Rough figures, taken from calculations and perturbed at random

Within approximate hybrid DFT (HSE06), Al on Si's site next to interstitial Li in α-quartz SiO2 [P3221] (remark: some electrons of Al_Si–Li_i(-2) may be the host's own; the host may rearrange around Li_i(-1)) is found to have an E_b for E_F at the CBM (positive means attraction) of -0.45 eV.

Within approximate DFT (r2SCAN), diffusion of the In_{Al}-v_{Al} complex in zincblende aluminum arsenide [F-43m] (charge state -3) is found to have a 3D migration energy barrier E_m of 2.2 eV.

Al on Si's site next to interstitial O in beta-Si3N4 [P63/m] was studied in approximate hybrid DFT (HSE06), where its E_b for neutral defects (positive means attraction) equals 0.49 eV.

Bi on Si's site next to interstitial C in diamond cubic Si [Fd-3m] was studied in approximate hybrid DFT (HSE06) (remark: the host may rearrange around Bi_Si–C_i(0); the host may rearrange around Bi_Si–C_i(-1)), where its (0/-1) thermodynamic transition level below the conduction band edge equals 0.76 eV.

Within approximate hybrid DFT (HSE06), the complex formed by interstitial H and As on the Si site in 4H-silicon carbide is found to have a (+2/0) thermodynamic transition level above the valence band edge of 1.64 eV.

Migration of the Au interstitial in orthorhombic disilicon dinitride oxide [Cmc21] (charge state -1) was studied in approximate DFT (r2SCAN), where its E_m along [0 0 1] equals 0.65 eV.

Within approximate DFT (r2SCAN), migration of the Ru interstitial in bixbyite scandium oxide [Ia-3] (charge state +1, unpaired electrons: 1) is found to have a 3D migration energy barrier E_m of 2 eV.

Within approximate hybrid DFT (HSE06), the complex formed by S on the O site and Fe on the Ga site in monoclinic gallium oxide (remark: Fe_Ga–S_O(+4) may not be converged; S_O(+4) may not be converged; the host may rearrange around S_O(+4)) is found to have an E_b for (Fe_{Ga}-S_{O})^{+4} from Fe_{Ga}^{0} + S_{O}^{+4} (positive means attraction) of 0.38 eV.